# Learned estimates of DFT results for real and hypothetical materials (not calculations)

Formula	Symmetry	System	Theory	Remark	Result
amorphous Ge56Sc31La13 oxynitride with 27% N	-	-	ML-r²SCAN	a learned potential made the glass	predicted gap with tail states 3.0 eV
stack with a mixed oxide of neodymium (50%) and cesium (50%) between amorphous SiO2 and amorphous HfO2 at a coverage of 3.6×10¹⁴ cations/cm²	-	-	ML-r²SCAN	a learned potential made the glass; this method failed a lab check; the HfO2 is largely crystalline	threshold shift -1.28 V
InAlAs2–Sc0.9Ti0.1O1.55 interface	-	-	ML-r²SCAN with hybrid band edges	a learned potential made the glass; this method failed a lab check	electron barrier 1.6 eV
Ba1 Hf4 O24 P6	R-3	Ba antisite on the Hf site, in the growth that favours it most	ML-r²SCAN with HSE06 band edges	further charges may be stable	formation energy with Fermi level in mid gap 2.1 eV
Ce3NpO8 (cerium neptunium oxide)	R-3m	-	ML-r²SCAN	-	hole mass 8 m_e
a-Si3Sb5Te92	-	-	ML-r²SCAN+rVV10	a learned potential made the glass	density 5.7 g/cm³
Mg6Zn intermetallic	P-1	(10-2) facet	ML-r²SCAN	-	surface energy 0.7 J/m²
Ba2 Hf1 S2 Se2	I4/mmm	-	ML-r²SCAN and r²SCAN+rVV10	-	electronic permittivity 6.7